Formula	Space group	Case	Theory	Median relaxation time τ of the heat carriers [ps]
monoclinic ordered Ba0.5Sr0.5CdNiO3	C2/m	absolute temperature 300 K	ML-r2SCAN meta-GGA	5.5